Task: estimate the ML-r2SCAN result for orthorhombic Y-Sc-Ti-Ir compound Y3ScTi3Ir4 [Fddd, #70].
Answer: formation energy E_f calculated with spin–orbit coupling (SOC) -0.81 eV per atom

Task: estimate the ML-r2SCAN result for cubic sodium molybdenum oxide Na6Mo2O9 [Fm-3m, #225].
Answer: elastic modulus 81 GPa

Q: What does ML-r2SCAN give for Ba2Pt2In3Sn [Fmm2]?
A: The volume is 27.3 A^3/atom.

Task: estimate the ML-r2SCAN result for monoclinic calcium magnesium hafnium oxide CaMgHf2O6 (001) [C2/c, #15].
Answer: estimated band gap at the surface 4.43 eV